Estimates, from a fitted model

Columns: ML-estimated fusion temperature [K]; ML-estimated thermal conductivity λ [W/(m K)]
CoBO3 (R-3c, no. 167) 1576 23.3
Mg0.035Sc0.0018Hf0.0333Al0.93N 2476 17.9
Y26Sc9Pt8 1476 1.25
TaSb 2035 10.1
RbCd4P3 1078 1.88
K3BiCl6 763 0.59
KSrTlF4 956 1.04
CrRh 1957 42.5
Zr3S 1921 4.54
AgBiO2 1201 1.75
Al2S 1251 26.4
Rh3Mg2Se2 1441 10.4
ordered Cs0.5Li0.5Cl 776 0.77
Co5Si3 1584 12.8
Er13Al14 1482 7.3
TbTi3 1604 9.6
InGa0.95Al0.05CuO3.5 1648 5.5
Ga4O5 1693 10.3
NiAu5 1171 105
Mn3MoI12NCl3 535 0.68
SbIO 747 1.51
AgSeW2O8 1004 1.20
TlBa2I5 (I4/mcm, no. 140) 884 0.432
AgSbRh2S6 1131 1.78
GdAg4 1203 38.7
S2O 330 3.87
Tb26Ru8Al9 1235 1.09
K3LaCl6 939 1.04
Cd0.44Sr0.56F2 1414 2.10
VBr3O 392 0.89
KHfCuSe3 1309 0.94
CaPrW 1333 9.9